A fitted model's guesses for known or invented materials (not calculations).

Formula & Symmetry & System & Functional & Remark & Result \\
\hline
ML α-In$_2$Se$_3$ (tetrahedral In down) on an Ir(100) electrode & - & - & ML-r2SCAN+rVV10 with HSE06 band edges & this method failed a lab check & n-type Schottky barrier height 0.12 eV \\
In0.25Al0.6875Ga0.0625N/GaN on Al0.0625Ga0.9375N(0001) & - & - & ML-HSE06 + spin-orbit coupling & this method failed a lab check & valence-band offset (In$_{0.25}$Al$_{0.6875}$Ga$_{0.0625}$N minus GaN) -0.16 eV \\
MoNiP & P-62m, hexagonal & - & ML-r2SCAN meta-GGA & - & bulk modulus 254 GPa \\
Ca7La2Mg5Pt & Immm & - & ML-r2SCAN meta-GGA & - & heat of formation -0.19 eV atom⁻¹ \\
Ba$_3$PbUS$_6$ & R-3c, rhombohedral & - & ML-r2SCAN+rVV10 & - & heat of formation -2.02 eV atom⁻¹ \\
Ni$_4$O$_3$(O$_2$) & R-3m, rhombohedral & (11-23) surface, from the bulk band edges & ML-HSE06 hybrid DFT & - & ionization energy 6.36 eV \\
ScRuGe$_2$ & Pbam, orthorhombic & interstitial ruthenium diffusion, path: the easiest & ML-r2SCAN on a learned potential's paths & - & diffusion energy barrier 0.93 eV \\
GaAuSn(001) slab & I4/mmm, tetragonal & - & an ML model of the study of adsorption in HSE06+D4 (starting from r2SCAN's structures) & - & CO adsorption energy (HSE06+D4) -0.24 eV \\
crystalline WAlC2 on amorphous HfSiO4 & - & - & ML-r2SCAN meta-GGA & a learned potential made the glass; this method failed a lab check & effective workfunction Φ$_{eff}$ 4.52 eV \\
Ba$_3$MnSb$_2$O$_9$ & P-3m1, trigonal & - & ML-r2SCAN+U & - & bulk modulus 137 GPa \\
Y$_2$Ir$_3$AlMg$_2$ & Cmmm, orthorhombic & - & ML-r2SCAN+rVV10 & - & estimated bandgap energy 0.00 eV \\
Mn$_2$PtI$_8$ & C2/m, monoclinic & - & ML-HSE06 hybrid DFT & - & estimated bandgap energy 1.64 eV \\
amorphous 64HfO$_2$·12.4Al$_2$O$_3$·23.6TiO$_2$ & - & - & ML-r2SCAN meta-GGA & a learned potential made the glass & static relative permittivity 18.5 \\
CrTiBr6 & P-31c & - & ML-r2SCAN+rVV10 & without LO-TO splitting & ω$_{max}$(Γ) 303 cm-1 \\
a-Ga$_{15}$Ge$_{10}$As$_{14}$Te$_{32}$Se$_{29}$ & - & - & ML-r2SCAN+D3 & a learned potential made the glass & estimated E$_{gap}$ (excl. tail states) 1.25 eV \\
amorphous La14S72Se14 & - & - & ML-r2SCAN with HSE06's shift & a learned potential made the glass; this method failed a lab check & estimated Tauc optical gap 2.10 eV \\
Pb$_3$Sr deposited on a-ZrO$_2$ & - & - & ML-r2SCAN meta-GGA & a learned potential made the glass; this method failed a lab check & effective workfunction Φ$_{eff}$ 3.63 eV \\
Cmcm CrB(010) on top of F-43m InP(110) & - & - & ML-r2SCAN+rVV10 & this method failed a lab check & W$_{sep}$ 2.78 J/m² \\
a-Zr$_{82}$N$_{18}$ (density 2.795 g/cm³) & - & - & ML-r2SCAN+rVV10 & a learned potential made the glass & Young's modulus of elasticity 127 GPa \\
AuMo on amorphous Al2O3 & - & - & ML-r2SCAN meta-GGA & a learned potential made the glass; this method failed a lab check & effective workfunction Φ$_{eff}$ 4.51 eV \\
C17F14O3S & P-1 & - & ML-r2SCAN+rVV10 & - & hole effective mass 9.4 m0 \\
junction between Ge and Ga$_{0.625}$In$_{0.375}$P on a (001) Ge substrate & - & - & ML-HSE06 + spin-orbit coupling & this method failed a lab check & conduction-band offset (In$_{0.375}$Ga$_{0.625}$P minus Ge) 0.21 eV \\
PrAg2Sn & Fm-3m & (110) surface & an ML model of the study of adsorption in HSE06+D4 (starting from r2SCAN's structures) & - & CO adsorption energy (HSE06+D4) -1.15 eV \\
AgZn$_2$GaS$_4$ & I-42m, tetragonal & - & ML-r2SCAN meta-GGA & without LO-TO splitting & ω$_{max}$(Γ) 355 cm-1 \\